Machine-learning estimates, not calculations

With ML-estimated HSE06, we obtain for the Cu-on-Zr substitution with a vacant Zr site as its nearest neighbour in monoclinic ZrO2 an association energy for Cu_Zr(-1) + v_Zr(0) → Cu_Zr–v_Zr(-1) of 1.17 eV.
Calculations on the C_i defect and one Sr atom in place of a host Si atom on neighbouring sites in 4H-SiC (P63mc) with ML-predicted HSE06 yield a binding energy (positive if they attract) (Sr_Si(0) + C_i(+1) → Sr_Si–C_i(+1)) of 2.46 eV.